According to ML-DD-RSH-CAM, a Se substitutional on P in Si3P4 in I-42m (remark: further charges may be stable) has a transition level below conduction band (+1/0) of 0.0 eV.

At the ML-DD-RSH-CAM level, a Sn substitutional on In in calcium ferrite-type SrIn2O4 (remark: further charges may be stable) shows a transition level below conduction band (+1/0) of 0.3 eV.

According to ML-r2SCAN with HSE06 band edges, Si on Ga's site in ScGa3N4 in Cm (remark: further charges may be stable) has a transition level below conduction band (+1/0) of 0.0 eV.

At the ML-DD-RSH-CAM level, Te on Sb's site in MgAlSbTe in R3m (remark: further charges may be stable) shows a transition level below conduction band (+1/0) of 0.1 eV.

At the ML-DD-RSH-CAM level, an O vacancy defect in GdLiO2 in P63/mmc (remark: further charges may be stable) shows a transition level below conduction band (+1/0) of 2.1 eV.

According to ML-DFT-HSE06, an In-on-Sn antisite in In2SnS4 in Pnma (remark: further charges may be stable) has a transition level below conduction band (+1/0) of 0.7 eV.

At the ML-DFT-HSE06 level, Cl on O's site in Ga2O3 in R-3c (remark: further charges may be stable) shows a transition level below conduction band (+1/0) of 0.0 eV.

According to ML-r2SCAN+rVV10 with HSE06 band edges, interstitial Li in MgHg2S3 in Cmc21 (remark: further charges may be stable) has a transition level below conduction band (+1/0) of 0.0 eV.

According to ML-r2SCAN+rVV10 with HSE06 band edges, an interstitial H atom in MgHg3Te4 in P-43m (remark: further charges may be stable) has a transition level below conduction band (+1/0) of 0.0 eV.

At the ML-r2SCAN+rVV10 with HSE06 band edges level, Ni on Sn's site in Ag2BeSnSe4 in I-4 (remark: further charges may be stable) shows a transition level below conduction band (+1/0) of 1.3 eV.

At the ML-DFT-HSE06 level, a Fe substitutional on La in La2O3 in P-6m2 (remark: further charges may be stable) shows a transition level below conduction band (+1/0) of 3.7 eV.

According to ML-DFT-HSE06, a Te substitutional on F in BaTaF7 in Pa-3 (remark: further charges may be stable) has a transition level below conduction band (+1/0) of 3.7 eV.

At the ML-DD-RSH-CAM level, a Zr substitutional on Ac in CsAc(CO3)2 in C2/c (remark: further charges may be stable) shows a transition level below conduction band (+1/0) of 2.5 eV.

According to ML-r2SCAN+rVV10 with HSE06 band edges, a Se-on-Ge antisite in Na2GeSe3 in P-1 (remark: further charges may be stable) has a transition level below conduction band (+1/0) of 1.9 eV.

According to ML-DD-RSH-CAM, interstitial O in CaTi(PO4)2 in C2/m (remark: further charges may be stable) has a transition level below conduction band (+1/0) of 3.4 eV.

According to ML-DFT-HSE06, a Ge-on-Se antisite in Ag2BeGeSe4 in I-4 (remark: further charges may be stable) has a transition level below conduction band (+1/0) of 1.3 eV.

At the ML-r2SCAN with HSE06 band edges level, a Fe substitutional on Mg in Cu2MgGeSeS3 in Cm (remark: further charges may be stable) shows a transition level below conduction band (+1/0) of 1.7 eV.

At the ML-DFT-HSE06 level, Mg on Cu's site in CuSbSe2 in Pnma (remark: further charges may be stable) shows a transition level below conduction band (+1/0) of 0.0 eV.

At the ML-DD-RSH-CAM level, C vacancy in SiC in P63mc (remark: further charges may be stable) shows a transition level below conduction band (+1/0) of 1.2 eV.

At the ML-r2SCAN with HSE06 band edges level, Cl on Se's site in BiRhSe in P213 (remark: further charges may be stable) shows a transition level below conduction band (+1/0) of 0.0 eV.

At the ML-DD-RSH-CAM level, a S-on-Cs antisite in Cs2Ce2S5 in Cmce (remark: further charges may be stable) shows a transition level below conduction band (+1/0) of 0.9 eV.

According to ML-DFT-HSE06, a Eu substitutional on Ba in Ba2Lu2O5 in C2/m (remark: further charges may be stable) has a transition level below conduction band (+1/0) of 1.8 eV.

According to ML-DFT-HSE06, a B substitutional on Si in Ca4Al2Si2O11 in C2 (remark: further charges may be stable) has a transition level below conduction band (+1/0) of 6.0 eV.

At the ML-r2SCAN with HSE06 band edges level, a Ti substitutional on In in InGa3N4 in P-43m (remark: further charges may be stable) shows a transition level below conduction band (+1/0) of 0.0 eV.

At the ML-r2SCAN+rVV10 with HSE06 band edges level, interstitial As in MnAs2O4 in P21/c (remark: further charges may be stable) shows a transition level below conduction band (+1/0) of 2.3 eV.

At the ML-r2SCAN+rVV10 with HSE06 band edges level, a Sn substitutional on In in InAl3Sb4 in P-43m (remark: further charges may be stable) shows a transition level below conduction band (+1/0) of 0.2 eV.

At the ML-DFT-HSE06 level, a N substitutional on O in CaTe2O5 in P21/c (remark: further charges may be stable) shows a transition level below conduction band (+1/0) of 3.5 eV.

At the ML-DD-RSH-CAM level, a Sb substitutional on Ge in GeTe in Pnma (remark: further charges may be stable) shows a transition level below conduction band (+1/0) of 0.0 eV.

At the ML-DFT-HSE06 level, a La substitutional on Ca in CaB2C2 in I4/mcm (remark: further charges may be stable) shows a transition level below conduction band (+1/0) of 0.0 eV.

At the ML-r2SCAN+rVV10 with HSE06 band edges level, I on Se's site in Mg2P2Se6 in R-3 (remark: further charges may be stable) shows a transition level below conduction band (+1/0) of 1.4 eV.

According to ML-r2SCAN+rVV10 with HSE06 band edges, Sc vacancy in Ca5Sc2Sb6 in Pbam (remark: further charges may be stable) has a transition level below conduction band (+1/0) of 0.6 eV.

At the ML-DD-RSH-CAM level, an In substitutional on Cd in HgCd2SeS2 in Cmc21 (remark: further charges may be stable) shows a transition level below conduction band (+1/0) of 0.1 eV.